Surrogate-model predictions

## InGaZnO4 (P2/m), S on O's site next to Sn on Ga's site, an ordered alloy
ML-estimated HSE06 results
remark: shallow levels aren't counted
+5/+3 charge-state transition energy above the VBM: 0.12 eV

## wurtzite ZnO, As_Zn-Ni_i pair
ML-predicted HSE06 results
remark: shallow levels aren't counted
CBM-referenced depth of ε(+2/+1): 0.9 eV

## zircon, ZrSiO4, substitutional Mo on the Si site next to the Ca-on-Si substitution
ML-HSE06 results
stabilization energy of the pair in Ca_Si(-2) + Mo_Si(-1) → Ca_Si–Mo_Si(-3): -0.41 eV

## bixbyite In2O3 (Ia-3), Ti on the In sublattice and the Nb_In substitutional defect on neighbouring sites
ML-estimated HSE06 results
stabilization energy of the pair in Nb_In(+2) + Ti_In(+1) → Nb_In–Ti_In(+3): -0.5 eV

## monoclinic ZrO2, nearest-neighbor pair of Sc in place of one Zr atom and P substituting for O
estimated HSE06 results
E_B (neutral): 2.62 eV

## SiC (P63mc), Y_int^+1, 4H
surrogate HSE06 results
migration barrier: 2.42 eV

## beta-Si3N4 (P63/m), Se on N's site next to interstitial H
surrogate HSE06 results
E_B (neutral): 3.51 eV

## α-Al2O3, Ca on Al's site next to W on Al's site
ML-predicted HSE06 results
fixed-charge binding energy (q = -2): -0.19 eV